None of the values below was calculated or measured; each is a machine-learned estimate of what the named method would yield. Some random noise has been added.

For a system consisting of an interstitial Li atom at the buried interface of HfN (rock salt)-covered Si (110) (remark: an idealized interface), the ML-r2SCAN segregation energy (negative when the best interface site is more stable than a site inside the semiconductor) is about -0.5 eV.
For the segregation energy (best interface site versus semiconductor bulk, negative values favour pile-up) for substitutional Te at the interface between NbGe2 and Si (001) (remark: an idealized interface), the ML-r2SCAN value is -2.0 eV.
What does ML-r2SCAN give for the segregation energy (minimum dopant energy over interface sites minus its energy within the semiconductor) of one Sn atom in place of a host Si atom at the boundary between Si (110) and a film of HfGe (remark: an idealized interface)? -0.80 eV.
This section concerns interstitial Co at the interface of Pd (fcc) on SiGe (110) (remark: an idealized interface), whose segregation energy (negative when the best interface site is more stable than a site inside the semiconductor) in ML-r2SCAN is about -2.4 eV.
Entry for Ta (bcc) on Si (110) with one As atom in place of a host Si atom at the interface (remark: an idealized interface): ML-r2SCAN best-site segregation energy (interface minus semiconductor interior) = -0.39 eV.
Our ML-r2SCAN estimate of the interfacial segregation energy for an extra Ag atom between lattice sites placed at the Sc-on-Ge (110) interface (remark: an idealized interface) is about -2.99 eV.
The ML-r2SCAN data give the segregation energy (best interface site versus semiconductor bulk, negative values favour pile-up) for substitutional N at the interface between a-Y2Zr2O7 and Si3Ge (001) (remark: an idealized interface; a learned potential made the glass) as about -2.2 eV.
For a single S interstitial sitting between the La3Sn7 film and the SiGe (001) surface (remark: an idealized interface), we find the ML-r2SCAN interfacial segregation energy to be -4.63 eV.
With the ML-r2SCAN functional, the segregation energy (best interface site versus semiconductor bulk, negative values favour pile-up) for the Au_i defect at the interface of Os on Ge (111) (remark: an idealized interface) works out to -2.04 eV.
The value we adopt for the ML-r2SCAN segregation energy per dopant atom of an interface between a-HfSiO4 and Si (001) containing the W interstitial (remark: an idealized interface; a learned potential made the glass) is 0.6 eV.
Within ML-r2SCAN, the interfacial segregation energy (energy at the preferred interface site, taking the semiconductor interior as zero) for the W/Si (110) interface with Mn at an interstitial site (remark: an idealized interface) comes to -2.4 eV.
What does ML-r2SCAN give for the interfacial segregation energy of the ScNiSi/Si (001) interface with a single Ag interstitial (remark: an idealized interface)? -2.4 eV.
When the a-PrYO3/Ge (001) interface with Ag at an interstitial site (remark: an idealized interface; a learned potential made the glass) is treated with ML-r2SCAN, the segregation energy (minimum dopant energy over interface sites minus its energy within the semiconductor) is -0.99 eV.
For the best-site segregation energy for interstitial H at the junction of Er5Si3 and Si (001) (remark: an idealized interface), the ML-r2SCAN value is -2.0 eV.
The entry for an interstitial Zr atom at the Ge (110) face beneath a layer of Yb (fcc) (remark: an idealized interface) records the ML-r2SCAN best-site segregation energy (interface minus semiconductor interior) as -2.3 eV.
For a single Ni interstitial located at the Si (001)/TiNi2Ga boundary (remark: an idealized interface), ML-r2SCAN gives the best-site segregation energy as -1.55 eV.
